Predictions of a model fitted to DFT for known or invented materials.

ML-r²SCAN gives the sodium–gallium anti-site defect pair in Na6GaAs3 in P-1 (charge: 0) an energy to exchange two nearby atoms of 1.3 eV.

ML-r²SCAN gives the silver–magnesium anti-site defect pair in Ag2MgTiS4 in Pc (charge: 0) an energy to exchange two nearby atoms of 0.3 eV.

ML-r²SCAN predicts that the aluminum–tungsten anti-site defect pair in W2Tc3Al in P3m1 (charge: 0) has an energy to exchange two nearby atoms of 0.1 eV.

ML-r²SCAN predicts that the vanadium–molybdenum anti-site defect pair in Ta3VMo2 in P4/mmm (charge: 0) has an energy to exchange two nearby atoms of -0.1 eV.